Approximate values from a learned model

Calculations on Mg incorporated on the Zn sublattice (MgZn) in CuZn2BTe4 (space group I-42m, tetragonal) with ML-r2SCAN with HSE06 band edges (remark: further charges may be stable) yield a transition level above valence band (0/-1) of 1.91 eV.

With ML-r2SCAN with HSE06 band edges, we obtain for a Se vacancy (VSe) in Cu3NbSe2P2 (space group Cmm2, orthorhombic) (remark: further charges may be stable) a transition level above valence band (0/-1) of 1.48 eV.

With ML-HSE, we obtain for C on As's site in YZnAsO (space group P3m1) (remark: further charges may be stable) a transition level above valence band (0/-1) of 0.03 eV.

With ML-r2SCAN with HSE06 band edges, we obtain for a Pd antisite on the Te site (PdTe) in SrPdTeO6 (space group P312, trigonal) (remark: further charges may be stable) a transition level above valence band (0/-1) of 1.66 eV.

With ML-DD-RSH-CAM, we obtain for N on O's site in Ba2CaTeO6 (space group Fm-3m) (remark: further charges may be stable) a transition level above valence band (0/-1) of 3.66 eV.

With ML-HSE, we obtain for P incorporated on the Si sublattice (PSi) in SiB3 (space group Imma, orthorhombic) (remark: further charges may be stable) a transition level above valence band (0/-1) of 1.93 eV.

With ML-HSE, we obtain for Zn vacancy in BaZnAs2O7 (space group P-1) (remark: further charges may be stable) a transition level above valence band (0/-1) of 1.42 eV.

Calculations on Ge incorporated on the As sublattice (GeAs) in SrLaAsSe (space group R3m, rhombohedral) with ML-r2SCAN+rVV10 with HSE06 band edges (remark: further charges may be stable) yield a transition level above valence band (0/-1) of 0.63 eV.

Calculations on Cr incorporated on the In sublattice (CrIn) in InAl3N4 (space group Cm, monoclinic) with ML-HSE (remark: further charges may be stable) yield a transition level above valence band (0/-1) of 3.11 eV.

With ML-r2SCAN with HSE06 band edges, we obtain for a Si antisite on the Sr site (SiSr) in SrSi4(PO4)6 (space group R-3, rhombohedral) (remark: further charges may be stable) a transition level above valence band (0/-1) of 6.62 eV.

Calculations on a Cu vacancy (VCu) in Cu2HgSiTe3Se (space group Cm, monoclinic) with ML-r2SCAN+rVV10 with HSE06 band edges (remark: further charges may be stable) yield a transition level above valence band (0/-1) of 0.01 eV.

With ML-r2SCAN with HSE06 band edges, we obtain for Li incorporated on the Be sublattice (LiBe) in BeMg3TiN4 (space group Cm, monoclinic) (remark: further charges may be stable) a transition level above valence band (0/-1) of 0.61 eV.